# Learned estimates of DFT results for real and hypothetical materials

[ML-r2SCAN] AlAs(001) with a LaSi overlayer: interfacial energy per unit area (γ_int) = -0.4 J/m^2
[ML-r2SCAN] AlGaN2(0001) with a TiP overlayer: interfacial energy per unit area (γ_int) = 0.3 J/m^2
[ML-r2SCAN] Ni2Ga3 on CdS(0001): interfacial energy per unit area (γ_int) = 0.9 J/m^2
[ML-r2SCAN] InGaP2(001) with a NiGe2 overlayer: interfacial energy per unit area (γ_int) = 0.6 J/m^2
[ML-r2SCAN] Ta2B on AlN(10-10): interfacial energy per unit area (γ_int) = 2.9 J/m^2
[ML-r2SCAN] Si(110) with a TaMoN overlayer: interfacial energy per unit area (γ_int) = 0.4 J/m^2
[ML-r2SCAN] NbCo2Ga on AlGaAs2(001): interfacial energy per unit area (γ_int) = 1.6 J/m^2
[ML-r2SCAN] AlP(001) with an AuGa overlayer: interfacial energy per unit area (γ_int) = 0.8 J/m^2